- H21C27N2O4F7 in P-1, (1-10) face: ML-DFT (r2SCAN) surface energy per unit area 0.06 J/m2